C2O8SbTl (space group #12) by ML-r²SCAN + SOC -> spin-splitting energy ΔE (VB) 0.0 meV
Li2Cu2HfTe4 (space group C222) by ML-r²SCAN+rVV10 -> density 5.8 g/cc
Ag2Cl6HgNa2 (space group #12) by ML-r²SCAN + SOC -> k-linear conduction-band spin-splitting coefficient 0.000 eV Å
Al3Hf4Ti (space group #123) by ML-DFT (r2SCAN) -> interband part of Im ε(ω) at a photon energy of 1.5 eV 30
YIr2 on ZnSe(110) by ML-r²SCAN with HSE06 band edges (remark: this method failed a lab check) -> barrier height ΦBp 1.7 eV
AuHfInPt (space group #216) by ML-DFT (r2SCAN) -> reflectance at a wavelength of 633 nm 59 %
cubic SrF2(111)/tetragonal BaTe3(001) heterojunction by ML-r²SCAN+rVV10 with HSE06 band edges -> conduction-band edge of SrF2 above that of BaTe3 4.2 eV
SrS2 (space group I4/mcm) by ML-DFT (r2SCAN) -> elastic constant C33 94 GPa